These calculated values have been blurred a little, so none is exact

crystal & symmetry & system & theory & remark & result \\
\hline
α-Al2O3 & R-3c & nearest-neighbor pair of N substituting for O and Cl at an O site & approximate HSE06 & - & ε(+2/+1) above the valence band maximum 0.94 eV \\
monoclinic HfO2 & P21/c & nearest-neighbor pair of titanium at a hafnium site and a strontium atom occupying a hafnium site & approximate HSE06 & the host may rearrange around Sr_Hf–Ti_Hf(+1); a lower state of Sr_Hf–Ti_Hf(+1) may be missing; the host may rearrange around Sr_Hf–Ti_Hf(0) & energy of the +1/0 transition above the valence band top 0.47 eV \\